# Values estimated by a neural network for materials that may not exist (not simulated directly)

* amorphous SiO2/HfO2 with an oxide layer of 75% Pr and 25% Mo: ML-r²SCAN (remark: a learned potential made the glass; this method failed a lab check; the HfO2 is largely crystalline) threshold shift -0.475 V
* a-SiO2/a-HfO2 interface with Pm–Sn oxide interlayer (cation ratio 75:25): ML-r²SCAN (remark: a learned potential made the glass; this method failed a lab check; the HfO2 is largely crystalline) threshold shift -0.437 V
* amorphous SiO2/HfO2 with an oxide layer of 75% W and 25% V: ML-r²SCAN (remark: a learned potential made the glass; this method failed a lab check; the HfO2 is largely crystalline) threshold shift -0.213 V
* a-SiO2/a-HfO2 interface with P–Sc oxide interlayer (cation ratio 50:50): ML-r²SCAN (remark: a learned potential made the glass; this method failed a lab check; the HfO2 is largely crystalline) threshold shift -0.279 V
* amorphous SiO2/HfO2 with an oxide layer of 75% B and 25% U: ML-r²SCAN (remark: a learned potential made the glass; this method failed a lab check; the HfO2 is largely crystalline) threshold shift -0.265 V
* a-SiO2/a-HfO2 interface with V–Te oxide interlayer (cation ratio 75:25): ML-r²SCAN (remark: a learned potential made the glass; this method failed a lab check; the HfO2 is largely crystalline) threshold shift -0.474 V
* a-SiO2/a-HfO2 interface with Ge–W oxide interlayer (cation ratio 50:50): ML-r²SCAN (remark: a learned potential made the glass; this method failed a lab check; the HfO2 is largely crystalline) threshold shift -0.198 V
* a-SiO2/a-HfO2 interface with Zr–Sc oxide interlayer (cation ratio 75:25): ML-r²SCAN (remark: a learned potential made the glass; this method failed a lab check; the HfO2 is largely crystalline) threshold shift -0.087 V